Neural-network predictions.

When P4/nmm CuMnAs(001) on I-42d AgAlSe2(101) is calculated with ML-r²SCAN+rVV10 with HSE06 band edges (remark: this method failed a lab check), the Ec − EF at the interface is 0.8 eV. When a ZrH2 (112) (I4/mmm)/SiCe2N4 (100) (Pn-3m) stack is calculated with ML-r²SCAN+rVV10 with HSE06 band edges (remark: this method failed a lab check), the Ec − EF at the interface is 0.5 eV.